Surrogate-model predictions

Task: estimate the estimated r²SCAN+rVV10 result for Ni3S2(10-11) (R32)/WSe2(0001) (P63/mmc) (remark: this method failed a lab check: work of separation).
Answer: work of separation 0.45 J/m²

Task: estimate the estimated r²SCAN+rVV10 result for I4/mcm V5Si3(101) on I4/mcm Hf2Ge(112).
Answer: work of separation 4.17 J/m²

Task: estimate the estimated r²SCAN+rVV10 result for YPt3(110) (Pm-3m)/GeTe(100) (Fm-3m) (remark: this method failed a lab check: work of separation).
Answer: work of separation 2.64 J/m²

Task: estimate the estimated r²SCAN+rVV10 result for In(101) on TaC(110) (rock salt structure) (remark: this method has passed no lab check, and failed one on pairs that react).
Answer: work of separation 2.52 J/m²